# ML estimates for known or invented materials (not first-principles results)

Calculations on a-Ge–As–Sb–S (26 at.% Ge, 20 at.% As, 21 at.% Sb and 33 at.% S) with ML-r2SCAN+rVV10 (remark: a learned potential made the glass) yield a Young's modulus of elasticity of 32 GPa.

Calculations on amorphous Y74Zr14Fe12 oxide with ML-r2SCAN with HSE06's shift (remark: a learned potential made the glass; this method failed a lab check) yield an estimated band gap energy by the Tauc method of 4.5 eV.

Calculations on the (10-12) surface of CaV2P3 (P-3m1) with ML-r2SCAN meta-GGA yield an electron work function of 4.1 eV.

With ML-r2SCAN+rVV10 with HSE06 band edges, we obtain for GeSe (100) deposited on Sr2Si (100) a valence band offset ΔEv (positive if lower in Sr2Si) of -0.7 eV.

Calculations on monoclinic TiV5O8 (Cm) with ML-r2SCAN+U+rVV10 yield an E_form of -2.6 eV/atom.

Calculations on the β-Ga2O3/β-Al0.25Ga1.75O3 heterojunction, pseudomorphic on β-Al1.5Ga0.5O3(001) with an ML model of a dielectric-dependent hybrid+SOC (remark: this method failed a lab check) yield a conduction band offset ΔEc (positive if lower in β-Ga2O3) of 0.2 eV.

Calculations on a neutral F vacancy in Si4C3NF (Pnma) (F-rich) with ML-r2SCAN meta-GGA yield a formation energy E_f of 5.1 eV.

Calculations on amorphous Mo36Zr32Te17Si15 oxide with ML-r2SCAN+rVV10 (remark: a learned potential made the glass) yield a per-atom formation energy of -2.6 eV/atom.

With ML-r2SCAN meta-GGA, we obtain for crystalline Nb3Ru deposited on amorphous Al2O3, with 7 interfacial O atoms per nm² (remark: a learned potential made the glass; this method failed a lab check) an effective work function of 4.5 eV.

Calculations on Sc2Pt5 (Pmmn) with ML-r2SCAN meta-GGA yield a bulk modulus B of 196 GPa.

Calculations on the (22-1) monoclinic LiAg2PSe4 surface (C2/c) (from the bulk band edges) with ML-r2SCAN+rVV10 yield an ionization potential (IP) of 5.5 eV.

Calculations on amorphous Al89Cu11 oxide with ML-r2SCAN+rVV10 (remark: a learned potential made the glass) yield a density (d) of 3.4 g/cm³.

Calculations on rhombohedral Y8Si3PS4 (R-3m) with ML-DFT (PBEsol) yield a bulk resistivity at room temperature of 22 uOhm cm.

Calculations on the (001) tetragonal MoO3 surface (P4/nmm) (from the bulk band edges) with ML-HSE06 hybrid DFT yield an ionization potential (IP) of 8.6 eV.

Calculations on BaO (100) deposited on Li3TaO4 (001) with ML-r2SCAN+rVV10 (remark: this method failed a lab check) yield an ideal work of separation (W_sep) of 1.3 J/m^2.

With ML-r2SCAN meta-GGA, we obtain for the (010) monoclinic Sm3DyNb3BiO14 surface (Cc) (remark: 4f levels left out) an ionization potential (IP) of 3.9 eV.